A fitted model's guesses (not calculations)

Co$_{7}$Ta$_{5}$Dy$_{2}$B$_{15}$ (space group No. 41), (120) face / ML-RPBE / RPBE adsorption energy of H -0.74 eV
CuTa$_{9}$SbTe$_{7}$ (space group No. 107), (100) face / an ML model of the study of adsorption in HSE06+D4 (starting from r²SCAN's structures) / CH$_{3}$ adsorption energy (HSE06+D4) 0.37 eV
CrP2 (space group Cm), (113) surface / ML-RPBE / RPBE adsorption energy of O -0.13 eV
TlPdHo (space group No. 189), (11$\bar{2}$1) face / ML-RPBE / RPBE adsorption energy of N -0.39 eV
LaCuTeSe (space group P63cm), (11-20) surface / an ML model of the study of adsorption in HSE06 (starting from r²SCAN's structures) / E$_{ads}$(H) from HSE06 0.85 eV
ScCrAs2 (space group R-3m), (0001) surface / ML-RPBE / RPBE adsorption energy of H -0.03 eV
Th4Si3Se (space group I4/mmm), (100) surface / ML-RPBE / RPBE adsorption energy of C 2.19 eV
PtCo$_{4}$Ti$_{5}$ (space group No. 123), (001) face / ML-RPBE / RPBE adsorption energy of O -2.42 eV
YCoGe2 (space group Cmcm), (010) surface / an ML model of the study of adsorption in HSE06 (starting from r²SCAN+rVV10's structures) / E$_{ads}$(O) from HSE06 -0.91 eV
Na$_{8}$P$_{2}$S (space group No. 12), (112) face / an ML model of the study of adsorption in HSE06+D4 (starting from r²SCAN+rVV10's structures) / S* adsorption energy ΔE$_{ads}$ (hybrid DFT, HSE06+D4) -1.54 eV
Sc$_{7}$YCaO$_{13}$ (space group No. 2), (100) face / an ML model of the study of adsorption in HSE06 (starting from r²SCAN's structures) / E$_{ads}$(F) from HSE06 0.74 eV
Fe$_{4}$WB$_{2}$P (space group No. 140), (110) face / ML-RPBE / RPBE adsorption energy of O -0.44 eV